# Output of a DFT surrogate (not calculations)

formula, symmetry, system, functional, remark, (+1/0) level relative to the valence band maximum [eV]
MgZn7S8, F-43m, Eu on Mg's site, ML-r2SCAN with HSE06 band edges, further charges may be stable, 1.18
diamond (C), -, Hᵢ defect, ML-r²SCAN, further charges may be stable, 1.30
Cu2ZnSiSe2S2, C2, In on Zn's site, ML-HSE, further charges may be stable, 1.64
Y₂SrO₄, Fd-3m, Zr_Y defect, ML-r2SCAN with HSE06 band edges, further charges may be stable, 4.90
gaspéite (NiCO₃), -, Hᵢ defect, ML-r2SCAN with HSE06 band edges, further charges may be stable, 3.25
HgMg₂GeS₄, I-42m, Fe_Mg defect, ML-HSE, further charges may be stable, 0.40
Sn₃Ba₄O₁₀, I4/mmm, Hᵢ defect, ML-DD-RSH-CAM, further charges may be stable, 4.36
CaMoO4, C2/c, interstitial Ca, ML-r2SCAN with HSE06 band edges, further charges may be stable, 3.88